ML-r2SCAN+rVV10 gives amorphous Zr0.97La0.03Ox (remark: a learned potential made the glass) a formation energy E_f of -3.67 eV/atom.
ML-r²SCAN gives amorphous Fe0.68B0.19Ga0.13 (remark: a learned potential made the glass) a formation energy E_f of 0.01 eV/atom.
ML-r2SCAN+rVV10 predicts that amorphous silicon niobium oxynitride (Si0.79Nb0.21O0.988N0.745) (remark: a learned potential made the glass) has a formation energy E_f of -2.03 eV/atom.
ML-r2SCAN+rVV10 gives amorphous silicon yttrium oxynitride (Si0.83Y0.17O0.86N0.703) (remark: a learned potential made the glass) a formation energy E_f of -2.19 eV/atom.
ML-r2SCAN+rVV10 predicts that amorphous Sb9Te57Se34 (remark: a learned potential made the glass) has a formation energy E_f of 0.06 eV/atom.
ML-r²SCAN predicts that amorphous Fe59Si27B14 (remark: a learned potential made the glass) has a formation energy E_f of -0.06 eV/atom.
ML-r2SCAN+rVV10 predicts that amorphous Pb51Se49 oxide (remark: a learned potential made the glass) has a formation energy E_f of -1.27 eV/atom.
ML-r2SCAN+rVV10 gives amorphous Si94Al6 oxynitride with 20% N (remark: a learned potential made the glass) a formation energy E_f of -2.51 eV/atom.